Every entry in this file is a machine-learned estimate of what the listed functional would return, not a calculated or measured result. Some random noise has been added.

For the separation energy per unit area (after relaxation, impurity kept on the side that minimizes the energy) for Sn(100) deposited over 2.3e14 F atoms per square centimetre on W-ended tungsten carbide-type WC(0001) (remark: this method has passed no lab check, and failed one on pairs that react), the estimated r2SCAN+rVV10 value is 2.4 J/m².
What does estimated HSE06 give for the pairwise binding energy of β-Ga2O3 with Zr occupying one Ga site sitting right next to substitutional Cl on the O site (remark: all defects neutral)? about 0.49 eV.
Estimated HSE06 predicts the binding energy of the added interstitial for a complex of one vacancy and two Sb on adjoining lattice sites in Ge (Fd-3m) with an interstitial Fe atom attached (remark: all defects neutral) to be 2.9 eV.
With the estimated HSE06 functional, the interstitial detachment energy (cost of moving the added interstitial far from the cluster, all species neutral) for silicon containing one Ta atom in an interstitial position attached to a vacant site bordered by three Sb in substitutional positions works out to about 1.7 eV.
The estimated HSE06 prediction for the complex binding energy (sum of the two neutral formation energies minus that of the neutral pair) of interstitial S with the W_Si substitutional defect as its nearest neighbour in SiGe, ordered as zinc blende (the real alloy is random) is 1.53 eV.
In estimated HSE06, the pair binding energy associated with C (Fd-3m) with one Ti atom in place of a host C atom sitting right next to Cu at an interstitial site (remark: all defects neutral) is 3.0 eV.
With the estimated HSE06 functional, the trapping energy (energy released when the neutral cluster binds one more neutral interstitial) for the complex formed when one Ti atom in an interstitial position joins the SnV cluster in silicon works out to 2.3 eV.
The estimated HSE06 result for the defect binding energy (pair and separate parts all uncharged, positive means bound) of the F_i defect directly beside one O atom in an interstitial position in ZnTe is about 0.8 eV.
The estimated r2SCAN prediction for the work of separation (relaxed, with the impurity staying on whichever surface gives the lower energy) of Cu(111) on Al2O3(0001) (corundum structure) with 7.7 atoms of Mn per square nanometre trapped beneath the film (remark: not checked against measurements) is 1.52 J/m².
Evaluating the relaxed adhesion energy (work per area to split the interface, minimized over which surface keeps the impurity) for the La(111)/VB(101) (CrB structure) junction incorporating 9.9 atoms/nm² of Mn (remark: not checked against measurements) with estimated r2SCAN gives 3.14 J/m2.
With exchange and correlation described by estimated HSE06, the pair binding energy (energy of the isolated neutral defects minus that of the neutral pair) for the nearest-neighbour pair of the Cd-on-Ge substitution and an interstitial Pd atom in SiGe is about 1.7 eV.
The pair binding energy (neutral charge states, negative if unbound) that estimated HSE06 assigns to the As-on-Si substitution next to the Sr_Si substitutional defect in SiGe (F-43m) is 1.7 eV.
Within estimated r2SCAN, the bulk-to-interface segregation energy for interstitial Fe where PtGe (MnP type) meets Si(001) (remark: an idealized interface) comes to about -1.5 eV.
Turning to Al substituting for Ge at the NiSi (MnP type)/Ge(111) interface (remark: an idealized interface), the estimated r2SCAN segregation energy amounts to -0.7 eV.
With estimated HSE06, the pairing energy (isolated neutral defects minus neutral pair, positive if bound) for a pair of adjacent defects in tetragonal SrTiO3 comprising one H atom in an interstitial position and the Mn_i defect is 1.0 eV.
